In place of calculations or measurements, all entries below give a machine-learned model's estimate of what the named method would yield. Some random noise has been added.

The relaxed separation work for Au(001) on ZnF2(110) (rutile structure) with a sheet density of 1.1e15 Zr atoms per cm² between them (remark: this method failed a lab check: a work of adhesion's change between two substrates), according to ML-r2SCAN+rVV10, is about 2.39 J/m2.
The predicted binding energy for Pd at a site normally held by Ge and the O_i defect side by side in SiGe, ordered as zinc blende (the real alloy is random) (remark: all defects neutral), using ML-HSE06, is 0.4 eV.
According to ML-r2SCAN, the relaxed work of separation for a film of Os(0001) on PtCoO2(01-12) (delafossite structure) with Cl at 5.8 atoms per nm² at the interface (remark: not checked against measurements) equals 0.5 J/m².
ML-HSE06 predicts the trap binding energy (last interstitial only, all species neutral, positive if trapped) for the complex formed when one Zn atom in an interstitial position joins a vacant site bordered by four N in substitutional positions in Ge to be 1.8 eV.
ML-r2SCAN puts the interfacial segregation energy (energy at the preferred interface site, taking the semiconductor interior as zero) for an extra Pt atom between lattice sites where amorphous CaO meets Si(001) (remark: an idealized interface; a learned potential made the glass) at about -1.2 eV.
